Rough figures, taken from calculations and perturbed at random

Q: What does approximate HSE06 give for Al on Hf's site next to F on O's site in HfZrO4 (Pc) (an ordered alloy)?
A: The pairing energy ((Al_Hf–F_O)^+ formed from Al_Hf^0 + F_O^+, energy cost of separating the pair) is 0.51 eV.

Q: What does approximate r2SCAN give for As migration by the vacancy mechanism in ZrN (Fm-3m) (rock-salt, on N's site, paired with a vacancy of N)?
A: The energy barrier for three-dimensional migration is 3.22 eV.

Task: estimate the approximate HSE06 result for the (Al_Si–N_O) defect complex in quartz (SiO2) (P3221).
Answer: (−/2−) thermodynamic transition level above the valence band edge 5.37 eV

Task: estimate the approximate HSE06 result for F on O's site next to Nb on Ti's site in tetragonal SrTiO3 (I4/mcm) (remark: sensitive to the host's soft mode; the perfect host can distort, which the reference lacks).
Answer: pairing energy (neutral defects, energy cost of separating the pair) 0.2 eV

Q: What does approximate HSE06 give for Cl on O's site next to S on O's site in wurtzite ZnO (P63mc) (remark: the host may rearrange around S_O(+2))?
A: The pairing energy (p-type limit, EF = Ev, energy cost of separating the pair) is -0.2 eV.

Task: estimate the approximate HSE06 result for the (B_N–H_i) defect complex in hexagonal BN.
Answer: pairing energy (neutral defects, energy cost of separating the pair) 3.15 eV

Task: estimate the approximate HSE06 result for the (Au_Si–Sn_Si) defect complex in diamond cubic Si (Fd-3m).
Answer: pairing energy ((Au_Si–Sn_Si)^+ formed from Au_Si^+ + Sn_Si^0, energy cost of separating the pair) 0.4 eV

Task: estimate the approximate HSE06 result for the (C_S–H_i) defect complex in tungstenite (WS2) (P63/mmc).
Answer: pairing energy ((C_S–H_i)^- formed from C_S^- + H_i^0, energy cost of separating the pair) 3.97 eV

Q: What does approximate HSE06 give for S on O's site next to interstitial N in monoclinic HfO2 (P21/c) (remark: S_O–N_i(+6) may not be converged; S_O–N_i(+5) can rearrange into a lower defect; S_O–N_i(+5) may not be converged; S_O–N_i can rearrange into a lower defect; a level of S_O–N_i may be missing)?
A: The (6+/5+) thermodynamic transition level below the conduction band edge is 5.03 eV.

Q: What does approximate HSE06 give for Al on Ge's site next to Ga on Ge's site in rutile GeO2 (P42/mnm)?
A: The pairing energy ((Al_Ge–Ga_Ge)^0 formed from Al_Ge^0 + Ga_Ge^0, energy cost of separating the pair) is 0.02 eV.

Q: What does approximate HSE06 give for the (Hf_Al–Hf_Al) defect complex in w-AlN?
A: The (0/−) thermodynamic transition level above the valence band edge is 5.31 eV.

Task: estimate the approximate HSE06 result for C on O's site next to Hf on Al's site in alpha-Al2O3 (R-3c) (remark: C_O–Hf_Al(+4) may not be converged; the host may rearrange around C_O–Hf_Al(+4)).
Answer: pairing energy ((C_O–Hf_Al)^4+ formed from C_O^3+ + Hf_Al^+, energy cost of separating the pair) -1.57 eV

Q: What does approximate HSE06 give for the (Si_La–Sr_La) defect complex in hexagonal La2O3 (P-3m1)?
A: The (+/0) thermodynamic transition level above the valence band edge is 0.87 eV.

Task: estimate the approximate HSE06 result for the (As_B–Be_B) defect complex in cubic BAs (F-43m).
Answer: pairing energy ((As_B–Be_B)^- formed from As_B^0 + Be_B^-, energy cost of separating the pair) 0.12 eV

Q: What does approximate r2SCAN give for S migration by the interstitial mechanism in MgO (Fm-3m) (rock-salt, charge +2)?
A: The 2D migration barrier in the (1 1 1) plane is 0.23 eV.

Q: What does approximate HSE06 give for the (H_i–O_i) defect complex in InGaZnO4 (P2/m) (ordered alloy phase)?
A: The (+/−) thermodynamic transition level above the valence band edge is 1.61 eV.

Q: What does approximate HSE06 give for the (Al_Ga–Li_i) defect complex in wurtzite GaN?
A: The pairing energy (EF = Ev + Eg/2, energy cost of separating the pair) is 0.2 eV.

Q: What does approximate HSE06 give for Sn on In's site next to a vacancy of O in bixbyite In2O3 (Ia-3)?
A: The (3+/+) thermodynamic transition level above the valence band edge is 1.96 eV.

Q: What does approximate HSE06 give for Al on Zr's site next to C on O's site in monoclinic ZrO2 (P21/c) (remark: the host may rearrange around Al_Zr–C_O(+5); Al_Zr–C_O(+5) may not be converged)?
A: The (5+/3+) thermodynamic transition level above the valence band edge is 1.88 eV.

Task: estimate the approximate r2SCAN result for Si diffusing interstitially in rhombohedral LaAlO3 (neutral charge state) (remark: r2SCAN's barrier changed by -0.34 eV from the smaller supercell to the larger, so it may not be converged in the cell's size).
Answer: energy barrier for three-dimensional migration 1.06 eV

Task: estimate the approximate HSE06 result for the (Na_Cd–P_Te) defect complex in sphalerite-type CdTe (remark: the host may rearrange around Na_Cd–P_Te(+2); the host may rearrange around P_Te(+1)).
Answer: pairing energy ((Na_Cd–P_Te)^2+ formed from Na_Cd^- + P_Te^+ + 2 h⁺, energy cost of separating the pair) 0.38 eV

Task: estimate the approximate HSE06 result for the (F_C–Ti_Si) defect complex in 4H-SiC.
Answer: (0/−) thermodynamic transition level above the valence band edge 2.2 eV

Task: estimate the approximate HSE06 result for the (N_O–V_Sc) defect complex in cubic Sc2O3.
Answer: pairing energy ((N_O–V_Sc)^4+ formed from N_O^4+ + V_Sc^0, energy cost of separating the pair) 5.14 eV

Q: What does approximate HSE06 give for Ti-vacancy-assisted migration of Ti-site Si in rutile TiO2 (4- charge state)?
A: The energy barrier for three-dimensional migration is 1.79 eV.

Task: estimate the approximate HSE06 result for the (Mg_Ga–H_i) defect complex in zinc-blende GaP (F-43m).
Answer: pairing energy ((Mg_Ga–H_i)^2- formed from Mg_Ga^- + H_i^-, energy cost of separating the pair) 0.34 eV

Task: estimate the approximate r2SCAN result for In diffusing interstitially in orthorhombic Si2N2O (1+ charge state).
Answer: [0 0 1] migration barrier 0.53 eV

Q: What does approximate HSE06 give for Al diffusing interstitially in diamond-cubic Ge (1+ charge state)?
A: The energy barrier for three-dimensional migration is 0.73 eV.

Q: What does approximate HSE06 give for the (Nb_Sn–V_Sn) defect complex in rutile SnO2 (P42/mnm) (remark: the host may rearrange around Nb_Sn–v_Sn(0); Nb_Sn–v_Sn can rearrange into a lower defect; the host may rearrange around v_Sn(-1); v_Sn can rearrange into a lower defect)?
A: The pairing energy ((Nb_Sn–V_Sn)^0 formed from Nb_Sn^+ + V_Sn^-, energy cost of separating the pair) is 2.09 eV.

Task: estimate the approximate HSE06 result for an Al_Si center in hafnon (HfSiO4).
Answer: (0/−) thermodynamic transition level above the valence band edge 0.92 eV

Task: estimate the approximate HSE06 result for Si on Y's site next to Si on Y's site in cubic Y2O3 (Ia-3) (remark: the host may rearrange around Si_Y–Si_Y(0)).
Answer: (2+/0) thermodynamic transition level below the conduction band edge 0.96 eV

Q: What does approximate HSE06 give for the (C_O–Li_Ga) defect complex in beta-Ga2O3 (remark: C_O–Li_Ga(-1) has rearranged away from the named sites)?
A: The (2+/−) thermodynamic transition level below the conduction band edge is 0.82 eV.